ML estimates for possibly hypothetical materials (not first-principles results).

Li$_{3}$Mg$_{3}$I$_{2}$BrO$_{18}$ in P1, triclinic was studied in ML-r²SCAN+U, where its bulk modulus equals 66 GPa. YAgSn in P$\bar{6}$2m, hexagonal was studied in ML-r²SCAN, where its bulk modulus equals 80 GPa. Ni$_{5}$YBi$_{6}$ in C2/m, monoclinic was studied in ML-r²SCAN+rVV10, where its bulk modulus equals 78 GPa. Within ML-r²SCAN, V$_{2}$TiSi in Ama2, orthorhombic is found to have a bulk modulus of 168 GPa.